Output of a DFT surrogate for materials that may not exist (not simulated directly):

[ML-r2SCAN] Ho7Mg7Co3Pt12 (space group P4mm, tetragonal): free-carrier plasma frequency = 3.09 eV
[ML-PBEsol] NaLiTiS3 (space group P21/m, monoclinic): predicted bandgap energy = 0.75 eV
[an ML model of the study of a defect (r²SCAN+rVV10, against HSE06's band edges)] tetraarsenic tetrasulfide (space group P21/c, monoclinic), Cl_S (remark: further charges may be stable): defect formation energy E_f (EF at midgap, most favorable chemical potentials) = 1.12 eV
[ML-PBEsol] SrCa2PdN (space group P4/mmm, tetragonal): bulk resistivity at room temperature = 22.8 uOhm cm
[ML-r2SCAN] BaScTiN3 (space group Cmcm, orthorhombic): predicted bandgap energy = 0.95 eV
[an ML model of the study of adsorption in HSE06 (starting from r²SCAN's structures)] (100)-oriented Ta3Ga2C surface (space group P4132, cubic): OH adsorption energy (HSE06) = -1.90 eV
[ML-r2SCAN] C5H10N3O4P (space group P-1): αV/3 at 300 K = 21.0 ppm/K
[ML-r2SCAN] Ta2TiV6 (space group P63/mmc): bulk modulus B = 176 GPa
[ML-r2SCAN] Sr2Pd2Sb3 (space group Cmcm), (130) surface: workfunction = 3.57 eV
[ML-r²SCAN+U] ScVO4 (space group Cmcm), (112) surface: surface energy γ = 0.75 J m-2
[ML-HSEsol] K2TaSbO6 (space group I-4c2, tetragonal): static relative permittivity = 19.0
[ML-DD-RSH-CAM] ZnS (space group R3m), S on Zn's site (remark: further charges may be stable): donor level (+/0) above Ev = 1.13 eV